Estimates, from a fitted model

For each compound: ML-estimated lattice constant a [Å]; ML-estimated polycrystalline bulk modulus [GPa]
hexagonal Lu5.7PdCd7.3 (space group #194) is 5.151 74
tetragonal Ti2Si (space group #140) is 6.34 141
cubic La0.743Fe3.4Co0.6Sb12 (space group #204) is 9.58 90
GdTiFe11 (space group I4/mmm) is 8.56 136
K3Yb2Br9 (space group P63/mmc) is 7.82 15.8
YPd2S3 (space group P6/mmm) is 6.120 106
hexagonal Y0.8Ta0.2 (space group #191) is 5.341 52
tetragonal BaLa2CoSe5 (space group #140) is 8.42 53